Surrogate-model predictions

crystal & theory & remark & result \\
\hline
tetragonal Zr$_2$Si(001)/cubic GaN(100) stack & ML-estimated r²SCAN+rVV10 & this method failed a lab check: work of separation & separation work 5.7 J/m2 \\
cubic V$_3$Si(100)/cubic TiW(100) [bcc (100)] stack & ML-estimated r²SCAN+rVV10 & - & separation work 4.8 J/m2 \\
cubic ScPt$_3$(110)/cubic MgPd(110) stack & ML-estimated r²SCAN+rVV10 & - & separation work 3.5 J/m2 \\
monoclinic Pd$_5$B$_2$(100)/HfO$_2$(010) (Pbca) stack & ML-estimated r²SCAN+rVV10 & this method failed a lab check: work of separation & separation work 1.7 J/m2 \\
Ce(111) on a VC(110) substrate & ML-estimated r²SCAN+rVV10 & this method has passed no lab check, and failed one on pairs that react & ideal work of separation (W$_{sep}$) 4.4 J/m2 \\
trigonal Ag$_2$F(10$\bar{1}$0)/tetragonal PdHg(110) stack & ML-estimated r²SCAN+rVV10 & - & separation work 1.4 J/m2 \\
P-4m2 InGaSb2(001) [zincblende (100)] on F-43m CdTe(110) & ML-estimated r²SCAN+rVV10 & - & separation work 0.5 J/m2 \\
Pnma CuSbS2(001) on Pnnm Bi2O2S(110) & ML-estimated r²SCAN+rVV10 & - & separation work 0.5 J/m2 \\
P63/mmc CrSb(10-10) on Pnma SrSnO3(001) & ML-estimated r²SCAN+rVV10 & this method failed a lab check: work of separation & separation work 1.7 J/m2 \\
orthorhombic Hf$_3$AlN(001)/fcc Rh(110) stack & ML-estimated r²SCAN+rVV10 & - & separation work 5.2 J/m2 \\
P63/mmc Ti(10-10) on Pm-3m TaIr3(110) & ML-estimated r²SCAN+rVV10 & - & separation work 6.3 J/m2 \\